According to ML-r2SCAN+U, the (201) surface of PbMnGeO4 [Pnma] (from the bulk band edges) has an ionisation energy of 5.41 eV.
At the ML-r2SCAN+rVV10 with HSE06 band edges level, a Sr (111)/YOF (0001) stack shows an electron barrier height of 1.07 eV.
At the ML-DFT-r2SCAN level, the (110) surface of C15H14N4O [P21] shows an ionisation energy of 5.37 eV.
At the ML-DFT-r2SCAN level, ScGaO3 [Pnma] shows an α$_V$/3 at 300 K of 8.2 ×10⁻⁶ K⁻¹.
According to ML-DFT-r2SCAN, Al1 Bi1 O8 P2 [C2/m, no. 12] (remark: without LO-TO splitting) has a highest-frequency Γ mode without LO–TO splitting of 1181 cm-1.
According to ML-r2SCAN with HSE06 band edges, In vacancy in In4SbAs3 [P21/m] (in the growth that favours it most) (remark: further charges may be stable) has a ΔH$_f$ (E$_F$ = E$_{VBM}$ + E$_g$/2) of 2.01 eV.
At the ML-DFT-r2SCAN level, Na$_4$Zn$_4$As$_3$PO$_{16}$ [P$\bar{1}$, no. 2] shows an effective mass of electrons of 0.47 m_0.
According to ML-DFT-HSE06, Gd2MoO6 [I41/acd] has a predicted band gap of 3.69 eV.